At the ML-r2SCAN+rVV10 with HSE06 band edges level, monolayer MoSi2N4 on NbN(100) (remark: this method failed a lab check) shows an electron barrier of -0.15 eV.
At the ML-r2SCAN+rVV10 with HSE06 band edges level, the Pb(111)/monolayer Bi$_2$Te$_3$ contact (remark: this method failed a lab check) shows an electron barrier of -0.76 eV.
At the ML-r2SCAN+rVV10 with HSE06 band edges level, the Al(100)/monolayer PdSe$_2$ contact (remark: this method failed a lab check) shows an electron barrier of 1.07 eV.
According to ML-r2SCAN+rVV10 with HSE06 band edges, the TaS$_2$/monolayer Bi$_2$Se$_3$ contact (remark: this method failed a lab check) has an electron barrier of 0.47 eV.
According to ML-r2SCAN+rVV10 with HSE06 band edges, the W(111)/monolayer MoSe$_2$ contact (remark: this method failed a lab check) has an electron barrier of 0.75 eV.
According to ML-r2SCAN+rVV10 with HSE06 band edges, monolayer WSSe (S side down) on IrO2(110) (remark: this method failed a lab check) has an electron barrier of 1.41 eV.
According to ML-r2SCAN+rVV10 with HSE06 band edges, the Td-WTe$_2$/monolayer h-BN contact (remark: this method failed a lab check) has an electron barrier of 3.49 eV.
According to ML-r2SCAN+rVV10 with HSE06 band edges, the Zn(0001)/monolayer Sb$_2$Te$_3$ contact (remark: this method failed a lab check) has an electron barrier of -0.18 eV.
According to ML-r2SCAN+rVV10 with HSE06 band edges, the Cu(110)/monolayer WSe$_2$ contact (remark: this method failed a lab check) has an electron barrier of 0.63 eV.
At the ML-r2SCAN+rVV10 with HSE06 band edges level, monolayer α-In2Se3 (tetrahedral In down) on Co(0001) (remark: this method failed a lab check) shows an electron barrier of 0.14 eV.
According to ML-r2SCAN+rVV10 with HSE06 band edges, the TiN(100)/monolayer PdSe$_2$ contact (remark: this method failed a lab check) has an electron barrier of 0.66 eV.
According to ML-r2SCAN+rVV10 with HSE06 band edges, the NbN(100)/monolayer WSi$_2$N$_4$ contact (remark: this method failed a lab check) has an electron barrier of 0.07 eV.
According to ML-r2SCAN+rVV10 with HSE06 band edges, the W(110)/monolayer SnS contact (remark: this method failed a lab check) has an electron barrier of 0.90 eV.
According to ML-r2SCAN+rVV10 with HSE06 band edges, monolayer WSe2 on Fe(100) (remark: this method failed a lab check) has an electron barrier of 0.50 eV.
At the ML-r2SCAN+rVV10 with HSE06 band edges level, the Zn(0001)/monolayer InSe contact (remark: this method failed a lab check) shows an electron barrier of 0.21 eV.
At the ML-r2SCAN+rVV10 with HSE06 band edges level, the Cu(111)/monolayer α-In$_2$Se$_3$ (tetrahedral In down) contact (remark: this method failed a lab check) shows an electron barrier of 0.28 eV.